1. LaAlO3/CaTiO3 heterostructure (substrate: La0.5Bi0.5Al0.25Sc0.75O3(001)): an ML model of a dielectric-dependent hybrid with spin–orbit coupling (remark: this method failed a lab check) conduction band offset ΔE_c (positive if lower in the first layer) -1.49 eV
2. In2CaSr2As4 (C2/m, #12): ML-r2SCAN+rVV10 effective mass of holes 0.49 m_0
3. Rb2Ti2AgF14 (P-31m): ML-PBEsol+U (remark: without LO-TO splitting) highest phonon wavenumber at q = 0 (without LO–TO splitting) 673 1/cm
4. amorphous 77ZrO2-23MgO (mol%): ML-r²SCAN (remark: a learned potential made the glass) static dielectric constant 21.7
5. Zn3Sb2As4 (I4122), Te on As's site: ML-r2SCAN+rVV10 with HSE06 band edges (remark: further charges may be stable) charge-state transition level (1+/0) referenced to the VBM 0.71 eV
6. Pt3IrBa2Si4 (P-4m2, #115): ML-r²SCAN estimated energy gap 0.00 eV
7. Ga2Ce3 (P-3m1, #164): ML-r²SCAN estimated energy gap 0.00 eV
8. NaNbO3/Y0.5Bi0.5ScO3 on Ba0.5Sr0.5HfO3(001): an ML model of a dielectric-dependent hybrid with spin–orbit coupling (remark: this method failed a lab check) conduction band offset ΔE_c (positive if lower in the first layer) 1.59 eV